Estimates, from a fitted model

# ML-estimated bandgap [electron volts]; ML-estimated compression modulus [GPa]; ML-estimated Young modulus [GPa]; ML-estimated enthalpy of formation [eV/atom]
Sr3Fe7Se17 = 0.57 30.9 38.7 -0.75
Zn0.1Co0.9Ga2Se4 = 2.0 47.4 64 -0.66
Tm2CoMn0.97Pd0.03O6 (P2_1/c, No. 14) = 1.4 185 194 -2.9
BaNd2ZnSe5 = 2.0 54 72 -1.9
KGa(ClO3)4 (P1, No. 1) = 6.7 18.1 27.6 -0.51
Si2W2N2O7 = 3.1 53 105 -2.1
Li0.1Ag1.9BaSnS4 = 1.8 38.6 41.2 -0.9
Al1.85Bi0.15O3 = 5.7 196 268 -3.2
Rb0.4Na0.6C2N3 = 4.6 25.5 31.7 -0.11
EuLaW2O9 = 3.8 116 128 -2.9
S0.5Te0.5 = 1.4 17.0 32.5 0.00
B6Cd2K13O22Pr3 = 4.1 55 58 -2.5
GaP0.79Sb0.21 = 1.8 80 119 -0.43
Si0.9Ba0.1B12O20 = 7.4 72 121 -2.7
KCeS3 = 2.2 38.9 48.2 -1.8
CsAsS2 = 2.6 12.9 16.8 -0.77
K3ErBr0.6Cl5.4 = 6.3 17.9 22.7 -2.4
Hf0.01Te0.99Eu0.98S0.02 = 2.0 39.8 57 -1.9
CaScAgSe3 = 1.7 57 70 -1.6
Nd2GeTe4 = 0.63 47.5 62 -1.2
Mg1.9Ti0.1NCl (R-3m, No. 166) = 3.2 84 137 -1.5
Cs2Li2SnS4 = 3.2 20.5 28.5 -1.3
Sb2Sn2O7 = 3.3 95 135 -1.7
Mo2Cl2O = 2.1 36.2 45.3 -1.2
OsSbS0.99Se0.01 = 1.0 149 244 -0.33
ZnPt3S4 = 1.3 125 96 -0.54
Ge0.01Te0.03Pb0.97Se0.99 = 0.21 51 65 -0.49
SrSm2Ti3O10 = 3.3 164 225 -3.5
Fe2.25Ga0.75O4 = 1.4 183 176 -1.8
Rb3Ta2TeS11 = 2.1 19.5 28.3 -0.9
LuHO2 = 5.7 106 139 -2.9
Zn0.3Mn2.7Si2Te6 (P-31c, No. 163) = 1.1 30.1 38.7 -0.37